Neural-network predictions (not calculations):

ML-r2SCAN+rVV10 predicts that Cs<sub>16</sub>Rb<sub>8</sub>Br<sub>21</sub>Cl<sub>3</sub> [P-3m1, No. 164] has a mean electron mass of 0.42 electron masses.
ML-HSE06 with spin-orbit coupling where it matters, over all directions gives SnGeSe<sub>2</sub> [Pmn2<sub>1</sub>, No. 31] a mean electron mass of 0.29 electron masses.
ML-DFT (r2SCAN) predicts that MgAu<sub>2</sub>(SO<sub>4</sub>)<sub>4</sub> [Fdd2, No. 43] has a mean electron mass of 13.4 electron masses.
ML-r2SCAN+rVV10 gives Fr<sub>2</sub>NaErBr<sub>6</sub> [Fm-3m, No. 225] a mean electron mass of 1.19 electron masses.